tetragonal K2NaNbSe4 (I-42m) by ML-r²SCAN+rVV10 -> hole effective mass 1.37 m₀